# Approximate values from a learned model for real and hypothetical materials (not first-principles results)

[ML-r2SCAN] a-B2O3–SiO2–Nb2O5 (34.9 mol% B2O3, 63 mol% SiO2, 2.1 mol% Nb2O5) (remark: a learned potential made the glass): static relative permittivity εr = 3.72
[ML-r2SCAN] a-SiO2–Al2O3–ZnO (81.5 mol% SiO2, 8.7 mol% Al2O3, 9.8 mol% ZnO) (remark: a learned potential made the glass): static relative permittivity εr = 4.69
[ML-r2SCAN] a-B0.73Ca0.24La0.03O0.63N0.5 (remark: a learned potential made the glass): static relative permittivity εr = 8.1
[ML-r2SCAN] a-HfO2-GeO2 (molar ratio 71:29) (remark: a learned potential made the glass): static relative permittivity εr = 15.1
[ML-r2SCAN] a-SnO2–In2O3–Ga2O3–HfO2 (40 mol% SnO2, 16.7 mol% In2O3, 16.7 mol% Ga2O3, 26.7 mol% HfO2) (remark: a learned potential made the glass): static relative permittivity εr = 15.2
[ML-r2SCAN] amorphous Si71Ni11K9Mg9 oxynitride with 66% N (remark: a learned potential made the glass): static relative permittivity εr = 8.4
[ML-r2SCAN] hafnium magnesium zirconium oxynitride glass (Hf₀.₅₁Mg₀.₄₂Zr₀.₀₇O₀.₈₇₄N₀.₄₇₁) (remark: a learned potential made the glass): static relative permittivity εr = 18.9
[ML-r2SCAN] a-Ti40S31Te29 (remark: a learned potential made the glass): static relative permittivity εr = 24.2
[ML-r2SCAN] amorphous Si84Sn16 oxide (remark: a learned potential made the glass): static relative permittivity εr = 4.78
[ML-r2SCAN] a-Hf0.63Sc0.28Si0.09O1.07N0.53 (remark: a learned potential made the glass): static relative permittivity εr = 21.3
[ML-r2SCAN] amorphous Ge42Si39W19 oxide (remark: a learned potential made the glass): static relative permittivity εr = 5.42
[ML-r2SCAN] a-Ge39Se33K24Si4 (remark: a learned potential made the glass): static relative permittivity εr = 16.7
[ML-r2SCAN] a-Al0.82Si0.18O0.5N0.72 (remark: a learned potential made the glass): static relative permittivity εr = 9.5
[ML-r2SCAN] a-Se47K27Ge26 (remark: a learned potential made the glass): static relative permittivity εr = 11.4
[ML-r2SCAN] amorphous Mo49Ta38Y13 oxide (remark: a learned potential made the glass): static relative permittivity εr = 15.1
[ML-r2SCAN] a-Al0.54Si0.46O0.99N0.49 (remark: a learned potential made the glass): static relative permittivity εr = 7.8
[ML-r2SCAN] amorphous Zr50S50 oxide (remark: a learned potential made the glass): static relative permittivity εr = 10.9
[ML-r2SCAN] amorphous Al47Pb37Ti16 oxide (remark: a learned potential made the glass): static relative permittivity εr = 15.2
[ML-r2SCAN] amorphous B62Mo19Sc19 oxynitride with 46% N (remark: a learned potential made the glass): static relative permittivity εr = 11.1
[ML-r2SCAN] a-SnO2–Ga2O3–SiO2 (46.2 mol% SnO2, 18.3 mol% Ga2O3, 35.5 mol% SiO2) (remark: a learned potential made the glass): static relative permittivity εr = 9.8
[ML-r2SCAN] a-Si0.91Sn0.04Ba0.05O0.52N0.96 (remark: a learned potential made the glass): static relative permittivity εr = 8.1
[ML-r2SCAN] a-ZnO-PbO (molar ratio 84:16) (remark: a learned potential made the glass): static relative permittivity εr = 14.3
[ML-r2SCAN] a-Te63Mg32Ge5 (remark: a learned potential made the glass): static relative permittivity εr = 17.2
[ML-r2SCAN] amorphous Si63Hf18B19 oxide (remark: a learned potential made the glass): static relative permittivity εr = 5.22